Calculated results with some random noise added

Formula; Case; Method; Remark; Result
A-lanthana; complex of Y at the La position and N at the O position; approximate HSE06; "the host may rearrange around N_O–Y_La(+5); N_O–Y_La(+5) may not be converged; the host may rearrange around N_O(+5); N_O(+5) may not be converged"; binding energy E_b for N(O)^5+ + Y(La)^0 → (N(O)–Y(La))^5+ (positive = bound) 0.61 eV
baddeleyite-type hafnia; complex of Sc at the Hf position and Nb at the Hf position; approximate HSE06; -; binding energy E_b for Nb(Hf)^0 + Sc(Hf)^- → (Nb(Hf)–Sc(Hf))^- (positive = bound) 0 eV
diamond cubic silicon; complex of substitutional C and substitutional C; approximate HSE06; -; binding energy E_b for C(Si)^0 + C(Si)^0 + e⁻ → (C(Si)–C(Si))^- (positive = bound) -1.07 eV
monoclinic zirconium dioxide; complex of Ca at the Zr position and Al at the Zr position; approximate HSE06; -; binding energy E_b for E_F at the CBM (positive = bound) -0.2 eV